| Formula | Theory | Remark | Result |
|---|---|---|---|
| β-AlxIn1−xGaO3 (x = 0.75)/β-AlxIn1−xGaO3 (x = 0.5) heterojunction on a (001) β-Al0.25Ga1.75O3 substrate | an ML model of a dielectric-dependent hybrid + SOC | this method failed a lab check | conduction-band offset (β-Al0.5In0.5GaO3 minus β-Al0.75In0.25GaO3) -0.50 eV |
| KTaO3/Sr0.5Pb0.5Zr0.5Sn0.5O3 heterojunction on a (001) PbZr0.75Sn0.25O3 substrate | an ML model of a dielectric-dependent hybrid + SOC | this method failed a lab check | conduction-band offset (Sr0.5Pb0.5Zr0.5Sn0.5O3 minus KTaO3) 1.44 eV |
| CaSnO3/LaxY1−xScO3 (x = 0.5) heterojunction on a (001) LSAT substrate | an ML model of a dielectric-dependent hybrid + SOC | this method failed a lab check | conduction-band offset (La0.5Y0.5ScO3 minus CaSnO3) 1.98 eV |
| KTaO3/AgTaO3 heterojunction on a (001) SrZrO3 substrate | an ML model of a dielectric-dependent hybrid + SOC | this method failed a lab check | conduction-band offset (AgTaO3 minus KTaO3) 0.12 eV |
| BaHfxTi1−xO3 (x = 0.5)/Ba0.5Sr0.5Zr0.5Sn0.5O3 heterojunction on a (001) Ba0.5Sr0.5HfO3 substrate | an ML model of a dielectric-dependent hybrid + SOC | this method failed a lab check | conduction-band offset (Ba0.5Sr0.5Zr0.5Sn0.5O3 minus BaHf0.5Ti0.5O3) 1.97 eV |
| PbHf0.75Sn0.25O3/SrSnO3 on PrScO3(001) | an ML model of a dielectric-dependent hybrid + SOC | this method failed a lab check | conduction-band offset (SrSnO3 minus PbHf0.75Sn0.25O3) -0.34 eV |
| YLuO3/SrHfO3 on Ba0.5Sr0.5Zr0.25Hf0.75O3(001) | an ML model of a dielectric-dependent hybrid + SOC | this method failed a lab check | conduction-band offset (SrHfO3 minus YLuO3) -0.71 eV |
| LaGa0.75Sc0.25O3/BiInO3 on SrTiO3(001) | an ML model of a dielectric-dependent hybrid + SOC | this method failed a lab check | conduction-band offset (BiInO3 minus LaGa0.75Sc0.25O3) -2.01 eV |